Surrogate-model predictions

Cd (0001) (P63/mmc) grown on Pd7Se4 (110) (P21212) by estimated r2SCAN+rVV10 -> work of separation 1.93 J/m^2
LaNi2 (110) (Fd-3m) grown on Cu2GeTe3 (010) (Imm2) by estimated r2SCAN+rVV10 -> work of separation 2.39 J/m^2
BaTiO3 (110) (P4mm) grown on Si3N4 (10-10) (P31c) by estimated r2SCAN+rVV10 -> work of separation 2.76 J/m^2
I4/mmm Gd2BiO2(001) on R-3m NaRhO2(10-14) by estimated r2SCAN+rVV10 (remark: this method failed a lab check: work of separation) -> work of separation 2.75 J/m^2
MoSe2 (0001) (P63/mmc) grown on KMgF3 (100) (Pm-3m) by estimated r2SCAN+rVV10 -> work of separation 0.36 J/m^2
RuB2 (100) (Pmmn) grown on TiO2 (100) (P42/mnm) by estimated r2SCAN+rVV10 (remark: this method failed a lab check: work of separation) -> work of separation 1.39 J/m^2
BaNiO3 (10-10) (P63/mmc) grown on Al5C3N (0001) (P63/mmc) by estimated r2SCAN+rVV10 -> work of separation 0.83 J/m^2
I-42d CuInTe2(001) on Fm-3m CaSe(100) by estimated r2SCAN+rVV10 -> work of separation 0.3 J/m^2
TiTc (100) (Pm-3m) grown on ThP (100) (Fm-3m) by estimated r2SCAN+rVV10 -> work of separation 3.3 J/m^2
SrSn (010) (Cmcm) grown on HoTl (100) (Pm-3m) by estimated r2SCAN+rVV10 -> work of separation 1.32 J/m^2
Zr3Si (110) (P42/n) grown on ZrW2 (110) (Fd-3m) by estimated r2SCAN+rVV10 -> work of separation 4.97 J/m^2
I41md TaP(101) on Pm-3m YPd3(100) by estimated r2SCAN+rVV10 -> work of separation 3.6 J/m^2
Hf2Te (001) (C2/m) grown on YbIn (110) (Pm-3m) by estimated r2SCAN+rVV10 -> work of separation 1.32 J/m^2
film of Pt (111) on PtSi (111) by estimated r2SCAN+rVV10 (remark: this method has passed no lab check, and failed one on pairs that react) -> work of separation 3.65 J/m^2
I4/mmm TiAl3(101) on Cmcm DyCl3(021) by estimated r2SCAN+rVV10 (remark: this method failed a lab check: work of separation) -> work of separation 0.78 J/m^2
Ge2ON2 (110) (Cmc21) grown on AsS2 (100) (P21) by estimated r2SCAN+rVV10 -> work of separation 0.96 J/m^2
RbAu (100) (Pm-3m) grown on AgCl (100) (Fm-3m) by estimated r2SCAN+rVV10 -> work of separation 0.72 J/m^2
Pm-3m Na3OCl(110) on P-4m2 HgCdTe2(001) [zincblende (100)] by estimated r2SCAN+rVV10 -> work of separation 0.56 J/m^2
CdS (100) (F-43m) grown on CuFeO2 (01-12) (R-3m) by estimated r2SCAN+rVV10 -> work of separation 0.77 J/m^2
Pmmn Ag3Sn(021) on Pm-3m TiRe(100) by estimated r2SCAN+rVV10 -> work of separation 3.46 J/m^2
Zr2Ni (101) (I4/mcm) grown on V2GaC (0001) (P63/mmc) by estimated r2SCAN+rVV10 -> work of separation 4.13 J/m^2
Fe2B (001) (I4/mcm) grown on MoB (001) (I41/amd) by estimated r2SCAN+rVV10 -> work of separation 6.2 J/m^2
Zr (0001) (P63/mmc) grown on FeAl6 (111) (Cmcm) by estimated r2SCAN+rVV10 -> work of separation 3.34 J/m^2
NdZn (100) (Pm-3m) grown on HfO2 (010) (Pbca) by estimated r2SCAN+rVV10 (remark: this method failed a lab check: work of separation) -> work of separation 2.23 J/m^2
CsPbF3 (110) (Pm-3m) grown on AgCl (110) (Fm-3m) by estimated r2SCAN+rVV10 -> work of separation 0.46 J/m^2
TiB2 (10-11) (P6/mmm) grown on BeO (11-20) (P63mc) by estimated r2SCAN+rVV10 (remark: this method failed a lab check: work of separation) -> work of separation 0.78 J/m^2
ScAl3C3 (0001) (P63/mmc) grown on La2O2S (0001) (P-3m1) by estimated r2SCAN+rVV10 -> work of separation 1.56 J/m^2
Ti3AlC (111) (Pm-3m) grown on VN (100) (Fm-3m) by estimated r2SCAN+rVV10 -> work of separation 3.44 J/m^2
ZrRu (111) (Pm-3m) grown on NbIr (110) (P4/mmm) by estimated r2SCAN+rVV10 -> work of separation 4.96 J/m^2
NbP (101) (I41md) grown on Si (111) (Fd-3m) by estimated r2SCAN+rVV10 (remark: this method failed a lab check: work of separation) -> work of separation 2.37 J/m^2
MgAu (100) (Pm-3m) grown on ZrO2 (111) (Fm-3m) by estimated r2SCAN+rVV10 (remark: this method failed a lab check: work of separation) -> work of separation 1.44 J/m^2
Ni (111) (Fm-3m) grown on Ba3In2O6 (001) (I4/mmm) by estimated r2SCAN+rVV10 (remark: this method failed a lab check: work of separation) -> work of separation 0.97 J/m^2